Output of a DFT surrogate:

Cu15Te4Se4 (space group Pmn21); ML-r2SCAN meta-GGA; estimated band-gap energy: 0.00 eV
Zr2PdInB (space group Fmmm); ML-r2SCAN meta-GGA; formation energy from the elements: -0.63 eV/atom
Y4Co3C5 (space group C2/m); ML-r2SCAN meta-GGA; formation energy from the elements: -0.31 eV/atom
SrAu2Te2 (space group P-3m1); ML-DFT (PBEsol); room-temperature resistivity: 54 uOhm cm
LuAgO2 (space group R-3m), (21-31) facet; ML-r2SCAN meta-GGA; surface energy γ: 1.13 J/m^2
PtGe2(101)/CaSe(100), coincidence cell 2; ML-r2SCAN+rVV10 (remark: this method failed a lab check); work per unit area to separate the interface into two free surfaces: 0.74 J/m^2
SnS2 monolayer/Sn(100) interface; ML-r2SCAN+rVV10 with HSE06 band edges (remark: this method failed a lab check); barrier height Φ_Bn: 0.20 eV
C28H46Mn (space group P-1); ML-r2SCAN meta-GGA; formation energy from the elements: -0.09 eV/atom
Sb(0001) in contact with KCl(110); ML-r2SCAN+rVV10 (remark: this method failed a lab check); reversible work per unit area to separate the interface into two free surfaces: 0.19 J/m^2
FrTaTe2 (space group P63/mmc); ML-r2SCAN meta-GGA; formation energy from the elements: -0.54 eV/atom
MgHfVN3 (space group P21/m), (011) facet; an ML model of the study of adsorption in HSE06+D4 (starting from r2SCAN's structures); energy of adsorption of NH3 from the D4-corrected HSE06 hybrid functional: -1.15 eV
VCd2S3 (space group Imm2); ML-r2SCAN meta-GGA; G: 16.1 GPa